| formula | space group | functional | result |
|---|---|---|---|
| Zr2Nb5CoS8 | Immm | ML-r2SCAN | plasma frequency 1.9 eV |
| Ni2RuRh2 | P-3m1 | ML-r2SCAN, from the Fermi surface | mean plasma frequency 6.2 eV |
| monoclinic CGe3Sc6Sn5Zr2 | #11 | ML-r2SCAN | plasma frequency 2.7 eV |
| triclinic intermetallic La5Ru2Al | #2 | ML-r2SCAN | plasma frequency 2.0 eV |
| tetragonal intermetallic LaScGa6 | #123 | ML-r2SCAN | plasma frequency 5.9 eV |
| trigonal cesium lithium manganese chloride Cs3LiMn2Cl9 | #164 | ML-r2SCAN+U+rVV10 | plasma frequency 0.7 eV |
| tetragonal cobalt platinum arsenide CoPt6As | #123 | ML-r2SCAN | plasma frequency 3.2 eV |
| tetragonal intermetallic Y5Ru4Pd | #123 | ML-r2SCAN | plasma energy in r2SCAN 5.4 eV |
| tetragonal strontium platinum gallium germanide Sr2Pt3GaGe4 | #115 | ML-r2SCAN | plasma frequency 4.8 eV |
| Ti3Cu4 | I4/mmm | ML-r2SCAN | plasma frequency 3.3 eV |
| orthorhombic intermetallic V5Tc2Nb4 | #63 | ML-r2SCAN | plasma frequency 5.5 eV |
| orthorhombic intermetallic SmCu2Sn | #58 | ML-r2SCAN | plasma frequency 3.7 eV |